Machine-learned estimates follow: all values approximate what the named method would give, and none is a calculation or measurement. Some random noise has been added.

For the binding energy (positive if they attract) (between neutral defects) for a manganese interstitial defect paired with vanadium incorporated on the germanium sublattice in zinc-blende Si0.5Ge0.5 (long-range-ordered alloy), the ML-estimated HSE06 value is 1.86 eV.
[ML-estimated HSE06] The interstitial binding energy (relative to the existing neutral cluster and a distant neutral interstitial, positive if bound) for the complex formed when an interstitial manganese atom joins a complex of one vacancy and four S on adjoining lattice sites in diamond cubic Si (Fd-3m) is 0.7 eV.
Evaluating the binding energy (positive if they attract) (between neutral defects) for the Ba–Cd complex (Ba_Si–Cd_Si) in zinc blende Si0.5Ge0.5 (ordered arrangement of the alloy atoms) with ML-estimated HSE06 gives about 0.5 eV.
The ML-estimated HSE06 functional places the binding energy (positive if they attract) (between neutral defects) for Al_Ge–Mnᵢ in α-germanium at 1.2 eV.
If ML-estimated HSE06 is used for a Sr substitutional on Ge adjacent to an Y substitutional on Ge in zinc-blende Si<sub>0.5</sub>Ge<sub>0.5</sub> (ordered alloy structure), the resulting binding energy for neutral defects (isolated defects minus complex) is 1.4 eV.
In the case of a substitutional copper impurity at the silicon site next to a substitutional tin impurity at the silicon site in zinc-blende Si0.5Ge0.5 (#216, an ordered alloy), the binding energy E_b (neutral pair from neutral constituents, positive = bound) from ML-estimated HSE06 is 0.1 eV.
In the case of the Nb_i defect held at a monovacancy with three P substituted in its first shell in diamond cubic Si, the neutral-interstitial binding energy from ML-estimated HSE06 is about 2.7 eV.
Using ML-estimated HSE06, we find that the binding energy of the complex (positive if bound) for neutral defects for the complex formed by Sc replacing Ge and Nb replacing Ge (Sc_{Ge}–Nb_{Ge}) in zinc-blende Si₀.₅Ge₀.₅ (F4̄3m, an ordered alloy) is 1.6 eV.
Based on ML-estimated HSE06, the pairing energy (neutral pair from neutral constituents, positive if bound) for the (Crᵢ + Se_Si) complex in Si (elemental silicon) is estimated at 0.8 eV.
ML-estimated HSE06 binding energy (positive if they attract) (between neutral defects) for a Zn–Co defect pair (Zn_Si–Coᵢ) in zinc-blende Si₀.₅Ge₀.₅ (alloy with ordered site occupancy): about 1.96 eV.
For the interstitial trapping energy (energy before capture minus energy after, neutral charge states throughout) of a vacant site bordered by three Al in substitutional positions in diamond-cubic Ge (Fd-3m) after capturing an extra palladium atom between lattice sites, ML-estimated HSE06 yields 3.0 eV.
Modelling a Mn interstitial defect next to a Cu substitutional in α-germanium with ML-estimated HSE06, one finds that the binding energy (positive if they attract) (between neutral defects) is 2.25 eV.
Within ML-estimated HSE06, the interstitial-to-cluster binding energy for diamond-cubic Ge (#227) containing the hydrogen interstitial attached to the Zn4V complex (remark: all defects neutral) comes to 2.4 eV.
The ML-estimated HSE06 binding energy (energy released on pairing) for neutral defects for the Pt–W complex (Pt(Si)–W(i)) in Si is 2.12 eV.
For the vacancy-centred As4V cluster in Si with interstitial cobalt attached, the sequential binding energy (energy with which the preformed neutral cluster holds one further neutral interstitial) expected from ML-estimated HSE06 is 2.1 eV.
